Machine-learning estimates, not calculations

compound; space group; case; functional; remark; result
gallium arsenide (GaAs); -; barium–tellurium defect pair (BaGa–TeAs); ML-estimated HSE; -; binding energy (positive if they attract) (between neutral defects) 1.48 eV
rhombohedral lanthanum aluminate; -; Auᵢ migration, singly positive; ML-HSE; -; migration barrier 1.15 eV
zinc-blende SiGe; F-43m; interstitial Cu next to interstitial F, an ordered alloy; surrogate HSE; shallow levels aren't counted; transition level above valence band (+2/0) 0.04 eV
germanium (Ge); -; tellurium–lithium defect pair (Te_Ge–Liᵢ); ML-estimated HSE; -; binding energy (positive if they attract) (Te_Ge(+2) + Li_i(+1) + 2 e⁻ → Te_Ge–Li_i(+1)) 0.06 eV